Surrogate-model predictions

* monoclinic ZrO2 (space group P21/c), nearest-neighbor pair of a Li interstitial and a Zn_Zr substitution: ML-predicted HSE06 energy released by the reaction Zn_Zr(+1) + Li_i(+1) → Zn_Zr–Li_i(+2) 0.49 eV
* zinc-blende GaP, complex of Re at a site normally held by Ga and the Zn_Ga substitutional defect at nearest-neighbour separation: surrogate HSE06 binding energy (positive if they attract) (Re_Ga(0) + Zn_Ga(-1) → Re_Ga–Zn_Ga(-1)) 0.09 eV
* α-quartz SiO2, yttrium substituting for silicon next to a F_i interstitial: ML-predicted HSE06 neutral complex dissociation energy 1.78 eV
* hexagonal BN, Si on the B sublattice and Zn at a site normally held by B on neighbouring sites: ML-estimated HSE06 binding energy with pair and constituents neutral 3.27 eV
* wurtzite GaN, interstitial Na directly beside one Mn atom in place of a host Ga atom: surrogate HSE06 E_B (neutral) 2.27 eV
* zinc-blende AlAs (space group F-43m), complex of F replacing an As atom and F at an As site: ML-predicted HSE06 binding energy (positive if they attract) (F_As(0) + F_As(0) → F_As–F_As(0)) 1.17 eV
* baddeleyite-type HfO2, first-neighbour pair formed by the C_O substitutional defect and a single Cd atom replacing Hf: surrogate HSE06 pair binding energy for a Fermi level at the host's own trapped hole's level 1.38 eV
* cubic GaAs, H interstitial directly beside Mo substituting for Ga: ML-predicted HSE06 fixed-charge binding energy for Mo_Ga(0) + H_i(+1) → Mo_Ga–H_i(+1) 0.74 eV